Estimates for ideal, clean interfaces

Within surrogate r²SCAN+rVV10, ThSe (100) covered by YRh2 (110) is found to have a work of separation per unit area of 2.82 J/m2. SrF2 (111) covered by MgO (100) was studied in surrogate r²SCAN+rVV10, where its work of separation per unit area equals 0.43 J/m2. Within surrogate r²SCAN+rVV10, P63/mmc Ti2GaN(10-11) on I4/m Ti4O5(001) is found to have a work of separation per unit area of 2.21 J/m2. Pm-3m LaPd3(111) on Cm InGa3N4(010) [wurtzite (11-20)] was studied in surrogate r²SCAN+rVV10 (remark: this method failed a lab check: work of separation), where its work of separation per unit area equals 2.09 J/m2. Within surrogate r²SCAN+rVV10, Th (100) covered by ZrNi3 (10-10) is found to have a work of separation per unit area of 3.73 J/m2. SiC2N4 (100) covered by rhombohedral CuAlO2 (01-12) was studied in surrogate r²SCAN+rVV10, where its work of separation per unit area equals 1.03 J/m2. Fm-3m Ag(110) on I41/amd WB(001) was studied in surrogate r²SCAN+rVV10, where its work of separation per unit area equals 2.22 J/m2. Within surrogate r²SCAN+rVV10, LiPb (01-12) covered by Nb5Te4 (110) is found to have a work of separation per unit area of 0.59 J/m2. PdCu3 (110) covered by ScSi (010) was studied in surrogate r²SCAN+rVV10, where its work of separation per unit area equals 3.59 J/m2. Within surrogate r²SCAN+rVV10, I-42m Cu2ZnGeSe4(101) on Fd-3m Si(100) is found to have a work of separation per unit area of 1.52 J/m2. Within surrogate r²SCAN+rVV10, YMg (100) covered by PdCoO2 (0001) is found to have a work of separation per unit area of 5.73 J/m2. YScO3 (001) covered by Ti5Al2C3 (0001) was studied in surrogate r²SCAN+rVV10 (remark: this method failed a lab check: work of separation), where its work of separation per unit area equals 2.56 J/m2.